Formula & Method & Remark & Result \\
\hline
amorphous Si62Ta29Ti9 oxide & ML-r²SCAN+rVV10 & a learned potential made the glass & Young modulus 69 GPa \\
InₓGa₁₋ₓP (x = 0.125)–Al₀.₉₃₇₅Ga₀.₀₆₂₅As₀.₀₆₂₅P₀.₉₃₇₅ heterointerface, strained to GaAs (001) & ML-HSE06 + spin-orbit coupling & this method failed a lab check & valence band offset ΔE_v (positive if lower in Al₀.₉₃₇₅Ga₀.₀₆₂₅As₀.₀₆₂₅P₀.₉₃₇₅) 0.49 eV \\